About these data: all values are estimated by a machine-learned model of the named method and are neither calculated nor measured. Some random noise has been added.

If you need the cumulative binding energy for a single Si2Be2V defect in Ge (remark: all defects neutral), ML-estimated HSE06 gives 1.49 eV.
Density functional theory with ML-estimated HSE06 puts the pair binding energy (energy cost of separating the pair) for neutral defects for Be on Ge's site next to Mn on Ge's site in diamond-cubic Ge (Fd-3m) at about 0.1 eV.
Result for a defect pair of Mn in an interstitial position and W in an interstitial position (Mn_i–W_i) in zinc blende Si0.5Ge0.5 (ordered alloy structure), ML-estimated HSE06 level, binding energy (positive if they attract) (between neutral defects): about 0.47 eV.
Turning to the Ni_i defect trapped by the vacancy-centred AsV cluster in germanium (remark: all defects neutral), the ML-estimated HSE06 stepwise interstitial binding energy amounts to 2.8 eV.
In the case of a defect pair of Si-site F and Si-site Co (F_Si–Co_Si) in zinc-blende GeSi (compositionally ordered alloy), the pair binding energy (neutral pair from neutral constituents, isolated defects minus complex) from ML-estimated HSE06 is 1.10 eV.
Applied to the defect in diamond cubic Si (Fd-3m) made by adding an extra Zr atom between lattice sites to a single Zn4V defect, ML-estimated HSE06 gives the attachment energy (one extra neutral interstitial joining a neutral cluster, positive if bound) as 2.5 eV.
The value we adopt for the ML-estimated HSE06 association energy (> 0 is attractive) for neutral defects of Cu on Si's site next to Sb on Si's site in diamond cubic Si (Fd-3m) is about 1.5 eV.
Estimated pair binding energy (neutral defects, positive means attraction) for the Pd interstitial complexed with the Pt interstitial (Pd_i–Pt_i) in diamond-cubic germanium (Fd-3m, #227) (ML-estimated HSE06): 1.0 eV.
The ML-estimated HSE06 value of the pairing energy (neutral pair from neutral constituents, > 0 is attractive) for W on Ge's site next to interstitial Cu in zinc-blende SiGe (F-43m, an ordered alloy) is about 2.2 eV.
